Estimates, from a fitted model

For each compound: ML-estimated workfunction [eV]; ML-estimated mean atomic volume [Å³]; ML-estimated bulk modulus [GPa]; ML-estimated formation enthalpy [eV/atom]; ML-estimated thermal conductivity λ [W/(m K)]
K2NaIn6Ag3C6, 3.7, 22.1, 42, 0.32, 3.23
Ho0.05La0.95 (P6_3/mmc), 3.2, 36.9, 28, -0.04, 9.5
SnTi, 4.3, 20.3, 100, -0.43, 4.42
Ru6C5, 4.9, 10.28, 310, 0.11, 31.4
NiO0.96S0.04, 5.3, 9.24, 190, -1.24, 18.8
TlBi0.29Sb0.71Te2, 4.8, 33.0, 36, -0.23, 0.78
EuCaSeF, 2.9, 22.1, 56, -2.92, 2.26
PrP6, 3.9, 20.8, 52, -0.58, 3.33
Sn0.6Si0.4S2, 5.2, 24.4, 21, -0.62, 2.28
Pr0.17Ba0.83Ge6, 3.8, 22.6, 57, -0.25, 5.3
LaPS4, 4.8, 24.1, 44, -1.34, 1.62
Nd0.4Pr0.6B5.87, 2.8, 10.10, 170, -0.49, 59
Ba2SiSe4, 4.1, 29.9, 32, -1.70, 0.82
Er0.3Sc0.7Si1.67, 4.1, 17.14, 100, -0.69, 16.6
Nb2As0.56S0.44C (P6_3/mmc), 4.3, 13.92, 210, -0.84, 23.7
CdCuS4C3.4O0.6N4, 5.3, 19.87, 15, 0.17, 1.67
Pt8Fe (I4/mmm), 5.5, 14.75, 270, -0.10, 32.5